{"compound": "C₈H₄N₂O₂", "space_group": "No. 14", "method": "ML-r²SCAN+rVV10", "cohesive energy Ec [eV/atom]": 5.5}
{"compound": "sodium indium sulfide (Na₃In₄S₁₂)", "space_group": "No. 225", "method": "ML-DFT (r2SCAN)", "cohesive energy Ec [eV/atom]": 3.2}
{"compound": "LiY(CN2)2", "space_group": "Pbcn", "method": "ML-r²SCAN shifted to the HSE06 gap", "static refractive index n(0)": 2.0}
{"compound": "zirconium niobium carbide (Zr₁₇NbC₁₃)", "space_group": "No. 25", "method": "ML-DFT (r2SCAN)", "plasma frequency along the direction where it is highest [eV]": 2.8}
{"compound": "Fr-K-Cu-Bi compound FrK₂Cu₃Bi₂", "space_group": "No. 166", "method": "ML-r²SCAN+rVV10", "energy of the next conduction band above the lowest one [eV]": 0.6}
{"compound": "C₇H₈ClNO₆", "space_group": "No. 2", "method": "ML-DFT (r2SCAN)", "refractive index n": 1.7}
{"compound": "C15H17NO4", "space_group": "P4/nbm", "method": "ML-r²SCAN + spin-orbit coupling", "spin-orbit-induced spin splitting in the valence band [meV]": 0.0}
{"compound": "Sc-Pt-In compound ScPtIn₄", "space_group": "No. 63", "method": "ML-DFT (r2SCAN)", "absorption cross section per unit volume of a small sphere in water from 700 to 1350 nm [μm²/μm³]": 3.7}
{"compound": "Nb-Ti-Ni compound NbTi₂Ni₂", "space_group": "No. 127", "method": "ML-DFT (r2SCAN)", "product of resistivity and electron mean free path along the least favourable axis [×10⁻¹⁶ Ω m²]": 21}
{"compound": "Co-Mo-V compound CoMo₃V₄", "space_group": "No. 47", "method": "ML-DFT (r2SCAN)", "Young modulus [GPa]": 237}
{"compound": "K3Rb6ZnIrF15", "space_group": "Immm", "method": "ML-DFT (r2SCAN)", "V/N [Å3/atom]": 19}
{"compound": "Pnma P2O5(100) on I-42d CuGaSe2(110), fit 2", "method": "ML-r²SCAN+rVV10", "dipole potential step across the interface [eV]": -0.6}